the TiS2/1L h-BN contact was studied in ML-r2SCAN+rVV10 with HSE06 band edges (remark: this method failed a lab check), where its electron barrier height equals 4.0 eV. monolayer BiOI on NiSi2(111) was studied in ML-r2SCAN+rVV10 with HSE06 band edges (remark: this method failed a lab check), where its electron barrier height equals -0.2 eV.